Estimates for ideal, clean interfaces

Q: What does ML-r2SCAN+rVV10 give for Pd (111) on top of VSi2 (0001) (remark: this method has passed no lab check, and failed one on pairs that react)?
A: The separation work is 4.43 J/m².

Q: What does ML-r2SCAN+rVV10 give for a Pm-3m NdZn (111)/Pm-3m HoTl (111) stack?
A: The ideal work of separation (W_sep) is 2.51 J/m².

Q: What does ML-r2SCAN+rVV10 give for P42/nmc Nb4O5(201) on P-3m1 HfTe2(0001)?
A: The ideal work of separation (W_sep) is 0.72 J/m².

Task: estimate the ML-r2SCAN+rVV10 result for an I4/mmm SnF4 (001)/Fm-3m GeTe (100) stack.
Answer: ideal work of separation (W_sep) 0.3 J/m²

Q: What does ML-r2SCAN+rVV10 give for a P63/mmc Tm (0001)/Fd-3m YPt2 (111) stack?
A: The ideal work of separation (W_sep) is 3.89 J/m².

Q: What does ML-r2SCAN+rVV10 give for P-3m1 PtSe2(0001) on Fddd Ag2SO4(001) (remark: this method failed a lab check: work of separation)?
A: The ideal work of separation (W_sep) is 0.42 J/m².

Task: estimate the ML-r2SCAN+rVV10 result for a Fm-3m ScB12 (110)/P21/m ZrS3 (001) stack (remark: this method failed a lab check: work of separation).
Answer: ideal work of separation (W_sep) 1.57 J/m²

Task: estimate the ML-r2SCAN+rVV10 result for a R32 Ni3Se2 (10-11)/Fm-3m ScSb (100) stack.
Answer: ideal work of separation (W_sep) 1.37 J/m²